Surrogate-model predictions

| Crystal | Theory | Remark | Result |
|---|---|---|---|
| Cu₃VS₄(110) [P4̄3m] on top of CdP₂(100) [Pna2₁] | ML-estimated r²SCAN+rVV10 | - | work of separation per unit area 0.83 J m-2 |
| TaSi₂(101̄0) [P6₄22] on top of CdGeAs₂(110) [I4̄2d] | ML-estimated r²SCAN+rVV10 | this method failed a lab check: work of separation | work of separation per unit area 1.95 J m-2 |
| Nb₄N₅(100) [I4/m] on top of TiSi₂(010) [Cmcm] | ML-estimated r²SCAN+rVV10 | - | work of separation per unit area 3.1 J m-2 |
| I4/m Ti5Te4(110) on P4/mmm FePt(001) | ML-estimated r²SCAN+rVV10 | - | work of separation per unit area 2.18 J m-2 |
| NbO(100) [Pm3̄m] on top of LiCl(100) [Fm3̄m] | ML-estimated r²SCAN+rVV10 | this method failed a lab check: work of separation | work of separation per unit area 0.53 J m-2 |
| ZrGe₂(010) [Cmcm] on top of MnO₂(100) [P4₂/mnm] | ML-estimated r²SCAN+rVV10 | this method failed a lab check: work of separation | work of separation per unit area 3.02 J m-2 |
| Pb(111) [Fm3̄m] on top of V₃B₄(112) [Immm] | ML-estimated r²SCAN+rVV10 | - | work of separation per unit area 1.88 J m-2 |
| F-43m GaAs(100) on Im-3 IrP3(100) | ML-estimated r²SCAN+rVV10 | - | work of separation per unit area 1.73 J m-2 |
| Co₂MnGa(111) [Fm3̄m] on top of Cu(111) [Fm3̄m] | ML-estimated r²SCAN+rVV10 | - | work of separation per unit area 3.65 J m-2 |
| CoAl(110) [Pm3̄m] on top of GdScO₃(100) [Pnma] | ML-estimated r²SCAN+rVV10 | this method failed a lab check: work of separation | work of separation per unit area 1.51 J m-2 |
| TaSb₂(201̄) [C2/m] on top of ZrGe₂(001) [Cmcm] | ML-estimated r²SCAN+rVV10 | - | work of separation per unit area 1.68 J m-2 |
| Cu₃TaS₄(110) [P4̄3m] on top of Co₃O₄(110) [Fd3̄m] | ML-estimated r²SCAN+rVV10 | - | work of separation per unit area 1.54 J m-2 |
| Cu(100) [Fm3̄m] on top of Li(100) [Im3̄m] | ML-estimated r²SCAN+rVV10 | - | work of separation per unit area 2.01 J m-2 |
| Sn(101) [I4₁/amd] on top of V₃B₄(001) [Immm] | ML-estimated r²SCAN+rVV10 | - | work of separation per unit area 3.23 J m-2 |
| NiSi(001) [Pnma] on top of ZrO₂(100) [Pca2₁] | ML-estimated r²SCAN+rVV10 | this method failed a lab check: work of separation | work of separation per unit area 1.64 J m-2 |
| Pm-3m ZrRu(100) on Fm-3m ErAs(100) | ML-estimated r²SCAN+rVV10 | - | work of separation per unit area 2.84 J m-2 |
| interface between Y(0001) and Na₂O(111) (antifluorite structure) | ML-estimated r²SCAN+rVV10 | this method failed a lab check: a work of adhesion's change between two substrates | interface separation energy 0.67 J m-2 |
| Co₂MnSi(211) [Fm3̄m] on top of Pd₃Sn(111) [Pm3̄m] | ML-estimated r²SCAN+rVV10 | - | work of separation per unit area 3.37 J m-2 |
| Co₂Al₉(001) [P2₁/c] on top of TmOI(001) [P4/nmm] | ML-estimated r²SCAN+rVV10 | this method failed a lab check: work of separation | work of separation per unit area 0.46 J m-2 |
| Cr₂AlC(0001) [P6₃/mmc] on top of Nd₂O₂Se(0001) [P3̄m1] | ML-estimated r²SCAN+rVV10 | this method failed a lab check: work of separation | work of separation per unit area 2.07 J m-2 |
| MoO₂(100) [P2₁/c] on top of CsICl₂(011̄2) [R3̄m] | ML-estimated r²SCAN+rVV10 | this method failed a lab check: work of separation | work of separation per unit area 0.7 J m-2 |
| BeSe(110) [F4̄3m] on top of MgTe₂(110) [Pa3̄] | ML-estimated r²SCAN+rVV10 | - | work of separation per unit area 0.34 J m-2 |
| F-43m NiMnSb(100) on P63mc CdSe(10-10) | ML-estimated r²SCAN+rVV10 | this method failed a lab check: work of separation | work of separation per unit area 1.4 J m-2 |
| interface between Pb(001) and KBr(001) (rock salt structure) | ML-estimated r²SCAN+rVV10 | this method failed a lab check: a work of adhesion's change between two substrates | interface separation energy 0.27 J m-2 |
| Ta₂Ni(110) [I4/mcm] on top of Rb₂Se(111) [Fm3̄m] | ML-estimated r²SCAN+rVV10 | this method failed a lab check: work of separation | work of separation per unit area 0.9 J m-2 |
| P63mc PbI2(0001) [4H polytype] on R-3m NaErS2(10-14) | ML-estimated r²SCAN+rVV10 | - | work of separation per unit area 0.23 J m-2 |
| C2/c Cu6Sn5(110) on P63/mmc Zr(0001) | ML-estimated r²SCAN+rVV10 | - | work of separation per unit area 3 J m-2 |
| Zr₅Ge₃(101̄0) [P6₃/mcm] on top of SrPd₂(110) [Fd3̄m] | ML-estimated r²SCAN+rVV10 | - | work of separation per unit area 3.47 J m-2 |
| Nb₃B₄(101) [Immm] on top of MoTe₂(001) [P2₁/m] | ML-estimated r²SCAN+rVV10 | - | work of separation per unit area 1.59 J m-2 |
| Pd₄Se(100) [P4̄2₁c] on top of WC(112̄0) [P6̄m2] | ML-estimated r²SCAN+rVV10 | - | work of separation per unit area 4.61 J m-2 |
| ZrSi₂(010) [Cmcm] on top of MoP(101̄0) [P6̄m2] | ML-estimated r²SCAN+rVV10 | - | work of separation per unit area 3.41 J m-2 |
| Im-3m W(100) on R-3m RbTmO2(10-11) | ML-estimated r²SCAN+rVV10 | this method failed a lab check: work of separation | work of separation per unit area 0.74 J m-2 |